{"formula": "Ac2H4Se", "sg": "R-3m", "case": "at 300 K", "xc": "ML-r2SCAN+rVV10", "median group velocity of heat-carrying phonons [km/s]": 1.96}
{"formula": "KSmP4O12", "sg": "C2/c", "case": "at 300 K", "xc": "ML-r2SCAN", "median group velocity of heat-carrying phonons [km/s]": 2.18}
{"formula": "rhombohedral C7H9NO2", "sg": "R3m, no. 160", "case": "at T = 300 K", "xc": "ML-r2SCAN+rVV10", "median group velocity of heat-carrying phonons [km/s]": 2.50}
{"formula": "NiP2S6", "sg": "R3", "case": "at 300 K", "xc": "ML-r2SCAN+rVV10", "median group velocity of heat-carrying phonons [km/s]": 3.06}
{"formula": "monoclinic Cu2ZnGeSeS3", "sg": "Cm, no. 8", "case": "at T = 300 K", "xc": "ML-r2SCAN", "median group velocity of heat-carrying phonons [km/s]": 2.66}
{"formula": "Ba2Lu2O5", "sg": "P4/mmm", "case": "at 300 K", "xc": "ML-r2SCAN", "median group velocity of heat-carrying phonons [km/s]": 2.32}
{"formula": "orthorhombic Cu2ZnSiSn2Se2", "sg": "Cmc21, no. 36", "case": "at T = 300 K", "xc": "ML-r2SCAN", "median group velocity of heat-carrying phonons [km/s]": 1.93}
{"formula": "TaNiBi", "sg": "F-43m", "case": "at 300 K", "xc": "ML-r2SCAN", "median group velocity of heat-carrying phonons [km/s]": 2.07}
{"formula": "rhombohedral InF3", "sg": "R-3c, no. 167", "case": "at T = 300 K", "xc": "ML-r2SCAN", "median group velocity of heat-carrying phonons [km/s]": 2.54}
{"formula": "rhombohedral TlGdSe2", "sg": "R-3m, no. 166", "case": "at T = 300 K", "xc": "ML-r2SCAN+rVV10", "median group velocity of heat-carrying phonons [km/s]": 1.55}
{"formula": "tetragonal Cs2Se5", "sg": "I4/m, no. 87", "case": "at T = 300 K", "xc": "ML-r2SCAN+rVV10", "median group velocity of heat-carrying phonons [km/s]": 1.29}
{"formula": "triclinic BaAcScZrO6", "sg": "P-1, no. 2", "case": "at T = 300 K", "xc": "ML-r2SCAN", "median group velocity of heat-carrying phonons [km/s]": 2.75}
{"formula": "monoclinic MnZrO4", "sg": "P21/c, no. 14", "case": "at T = 300 K", "xc": "ML-r2SCAN+U", "median group velocity of heat-carrying phonons [km/s]": 3.92}
{"formula": "monoclinic CaGe4O9", "sg": "C2, no. 5", "case": "at T = 300 K", "xc": "ML-r2SCAN", "median group velocity of heat-carrying phonons [km/s]": 3.06}
{"formula": "monoclinic CaYbSi4N7", "sg": "P2/c, no. 13", "case": "at T = 300 K", "xc": "ML-r2SCAN", "median group velocity of heat-carrying phonons [km/s]": 3.42}
{"formula": "monoclinic Tb(SO4)Cl", "sg": "P21/c, no. 14", "case": "at T = 300 K", "xc": "ML-r2SCAN", "median group velocity of heat-carrying phonons [km/s]": 2.30}
{"formula": "orthorhombic Ca5S4Se", "sg": "Immm, no. 71", "case": "at T = 300 K", "xc": "ML-r2SCAN+rVV10", "median group velocity of heat-carrying phonons [km/s]": 3.05}
{"formula": "trigonal Zn2SnF6", "sg": "P-31m, no. 162", "case": "at T = 300 K", "xc": "ML-r2SCAN", "median group velocity of heat-carrying phonons [km/s]": 1.85}
{"formula": "tetragonal PbGd8O13", "sg": "I4/m, no. 87", "case": "at T = 300 K", "xc": "ML-r2SCAN", "median group velocity of heat-carrying phonons [km/s]": 2.33}
{"formula": "Y7NbV8O32", "sg": "I-4", "case": "at 300 K", "xc": "ML-r2SCAN", "median group velocity of heat-carrying phonons [km/s]": 3.21}
{"formula": "trigonal Ga2Ge2SeS", "sg": "P3m1, no. 156", "case": "at T = 300 K", "xc": "ML-r2SCAN", "median group velocity of heat-carrying phonons [km/s]": 2.17}
{"formula": "TlTaOBr4", "sg": "C2", "case": "at 300 K", "xc": "ML-r2SCAN", "median group velocity of heat-carrying phonons [km/s]": 1.96}
{"formula": "rhombohedral La3VS6", "sg": "R-3m, no. 166", "case": "at T = 300 K", "xc": "ML-r2SCAN+U", "median group velocity of heat-carrying phonons [km/s]": 2.28}
{"formula": "cubic Ba2AlNbO6", "sg": "Fm-3m, no. 225", "case": "at T = 300 K", "xc": "ML-r2SCAN", "median group velocity of heat-carrying phonons [km/s]": 3.54}
{"formula": "monoclinic PrTa3O9", "sg": "P21/m, no. 11", "case": "at T = 300 K", "xc": "ML-r2SCAN", "median group velocity of heat-carrying phonons [km/s]": 2.66}
{"formula": "monoclinic Li2ZnSiO4", "sg": "P21, no. 4", "case": "at T = 300 K", "xc": "ML-r2SCAN+U", "median group velocity of heat-carrying phonons [km/s]": 3.59}
{"formula": "triclinic Zn5In2Ag3Te14As3Se12", "sg": "P1, no. 1", "case": "at T = 300 K", "xc": "ML-r2SCAN", "median group velocity of heat-carrying phonons [km/s]": 1.33}
{"formula": "monoclinic Li2SnO3", "sg": "C2/c, no. 15", "case": "at T = 300 K", "xc": "ML-r2SCAN", "median group velocity of heat-carrying phonons [km/s]": 3.66}
{"formula": "C12H11NO7", "sg": "P-1", "case": "at 300 K", "xc": "ML-r2SCAN+U", "median group velocity of heat-carrying phonons [km/s]": 2.47}
{"formula": "CaMg2MoN4", "sg": "Pmn21", "case": "at 300 K", "xc": "ML-r2SCAN", "median group velocity of heat-carrying phonons [km/s]": 3.64}
{"formula": "monoclinic ZnNiW2O8", "sg": "P2/c, no. 13", "case": "at T = 300 K", "xc": "ML-r2SCAN+U", "median group velocity of heat-carrying phonons [km/s]": 2.59}
{"formula": "orthorhombic Sc2TeS2", "sg": "Fdd2, no. 43", "case": "at T = 300 K", "xc": "ML-r2SCAN", "median group velocity of heat-carrying phonons [km/s]": 2.41}